Rough figures, taken from calculations and perturbed at random

1. α-Al2O3 (R-3c), Ga on Al's site next to Mg on Al's site: approximate HSE06 acceptor ionization energy (0/−1) 0.63 eV